amorphous S41As31Se28 by ML-r²SCAN+rVV10 (remark: a learned potential made the glass) → energy of formation from the elements -0.02 eV/atom
amorphous Fe72Zr28 oxide by ML-r²SCAN+rVV10 (remark: a learned potential made the glass) → energy of formation from the elements -2.62 eV/atom
a-SiAlON (26.9 at.% Si, 12.1 at.% Al, 39 at.% O and 22 at.% N) by ML-r²SCAN+rVV10 (remark: a learned potential made the glass) → energy of formation from the elements -2.26 eV/atom
amorphous Ta62Zr34Ti4 oxide by ML-r²SCAN+rVV10 (remark: a learned potential made the glass) → energy of formation from the elements -3.24 eV/atom
amorphous silicon boron germanium oxide (B/(Si+B+Ge) = 0.43, Ge/(Si+B+Ge) = 0.09) by ML-r²SCAN+rVV10 (remark: a learned potential made the glass) → energy of formation from the elements -2.68 eV/atom
amorphous Hf55Te20Se25 by ML-r²SCAN+rVV10 (remark: a learned potential made the glass) → energy of formation from the elements -0.80 eV/atom
amorphous hafnium aluminum zirconium lanthanum oxide (Al/(Hf+Al+Zr+La) = 0.2, Zr/(Hf+Al+Zr+La) = 0.18, La/(Hf+Al+Zr+La) = 0.08) by ML-r²SCAN+rVV10 (remark: a learned potential made the glass) → energy of formation from the elements -3.64 eV/atom
a-ITZO (In:Zn:Sn = 78:15:7) by ML-r²SCAN+rVV10 (remark: a learned potential made the glass) → energy of formation from the elements -1.74 eV/atom
a-Te-Ge-Al (29 at.% Ge and 6 at.% Al, balance Te) by ML-r²SCAN+rVV10 (remark: a learned potential made the glass) → energy of formation from the elements 0.00 eV/atom
amorphous Fe58Y42 oxide by ML-r²SCAN+rVV10 (remark: a learned potential made the glass) → energy of formation from the elements -2.93 eV/atom
a-Al-B-N (33 at.% B and 19 at.% N, balance Al) by ML-DFT (r2SCAN) (remark: a learned potential made the glass) → energy of formation from the elements -0.41 eV/atom
amorphous La42Zn31Ga19Sn8 oxide by ML-r²SCAN+rVV10 (remark: a learned potential made the glass) → energy of formation from the elements -2.63 eV/atom
a-SiAlON (27.1 at.% Si, 12.2 at.% Al, 37 at.% O and 23.7 at.% N) by ML-r²SCAN+rVV10 (remark: a learned potential made the glass) → energy of formation from the elements -2.21 eV/atom
a-YAlLaSrON (18.9 at.% Y, 10.3 at.% Al, 9.9 at.% La, 3.9 at.% Sr, 45.6 at.% O and 11.4 at.% N) by ML-r²SCAN+rVV10 (remark: a learned potential made the glass) → energy of formation from the elements -3.14 eV/atom
amorphous Y-doped Al2O3 (18 cation % Y) by ML-r²SCAN+rVV10 (remark: a learned potential made the glass) → energy of formation from the elements -3.36 eV/atom
Ni-Nb-B metallic glass (13 at.% Nb and 5 at.% B, balance Ni) by ML-DFT (r2SCAN) (remark: a learned potential made the glass) → energy of formation from the elements -0.04 eV/atom
amorphous zirconium scandium oxide (Sc/(Zr+Sc) = 0.26) by ML-r²SCAN+rVV10 (remark: a learned potential made the glass) → energy of formation from the elements -3.71 eV/atom
a-SiB2.529N2.353 (density 1.833 g/cm³) by ML-r²SCAN+rVV10 (remark: a learned potential made the glass) → energy of formation from the elements -0.60 eV/atom
glassy ZrSrOxNy (Zr:Sr = 75:25, O:N = 80:20) by ML-r²SCAN+rVV10 (remark: a learned potential made the glass) → energy of formation from the elements -3.16 eV/atom
a-B0.35C0.65:H (40 at.% H, density 2.594 g/cm³) by ML-r²SCAN+rVV10 (remark: a learned potential made the glass) → energy of formation from the elements 0.33 eV/atom
amorphous Co57Sr43 oxide by ML-r²SCAN+rVV10 (remark: a learned potential made the glass) → energy of formation from the elements -2.28 eV/atom
a-Bi-B-O (cation ratio Bi:B = 59:41) by ML-r²SCAN+rVV10 (remark: a learned potential made the glass) → energy of formation from the elements -1.80 eV/atom
amorphous tin indium silicon zirconium oxide (In/(Sn+In+Si+Zr) = 0.16, Si/(Sn+In+Si+Zr) = 0.15, Zr/(Sn+In+Si+Zr) = 0.04) by ML-r²SCAN+rVV10 (remark: a learned potential made the glass) → energy of formation from the elements -1.98 eV/atom
a-Se-Ge-S (23 at.% Ge and 7 at.% S, balance Se) by ML-r²SCAN+rVV10 (remark: a learned potential made the glass) → energy of formation from the elements -0.12 eV/atom
amorphous boron sodium silicon oxide (Na/(B+Na+Si) = 0.37, Si/(B+Na+Si) = 0.2) by ML-r²SCAN+rVV10 (remark: a learned potential made the glass) → energy of formation from the elements -2.56 eV/atom
amorphous Si68Mo27Fe5 oxide by ML-r²SCAN+rVV10 (remark: a learned potential made the glass) → energy of formation from the elements -2.72 eV/atom
amorphous Si57Ge24Al12B7 oxide by ML-r²SCAN+rVV10 (remark: a learned potential made the glass) → energy of formation from the elements -2.64 eV/atom
a-N-Ge (46 at.% Ge, balance N, density 2.068 g/cm³) by ML-r²SCAN+rVV10 (remark: a learned potential made the glass) → energy of formation from the elements -0.03 eV/atom
Co-B-Ta metallic glass (23 at.% B and 9 at.% Ta, balance Co) by ML-DFT (r2SCAN) (remark: a learned potential made the glass) → energy of formation from the elements -0.03 eV/atom
amorphous indium gallium tungsten tantalum oxide (Ga/(In+Ga+W+Ta) = 0.21, Ta/(In+Ga+W+Ta) = 0.15, W/(In+Ga+W+Ta) = 0.14) by ML-r²SCAN+rVV10 (remark: a learned potential made the glass) → energy of formation from the elements -2.14 eV/atom
amorphous Si67Mg22P11 oxide by ML-r²SCAN+rVV10 (remark: a learned potential made the glass) → energy of formation from the elements -2.90 eV/atom
a-In-Te-Se (30 at.% Te and 25 at.% Se, balance In) by ML-r²SCAN+rVV10 (remark: a learned potential made the glass) → energy of formation from the elements -0.39 eV/atom